Estimates from a network trained on simulations for real and hypothetical materials:

Ca7Al4Ge6 (space group Cmmm)
functional: ML-r2SCAN
ΔH_f: -0.60 eV atom⁻¹

Hf2Ag3Bi5Au20 (space group Pmm2)
functional: ML-r2SCAN
ΔH_f: -0.12 eV atom⁻¹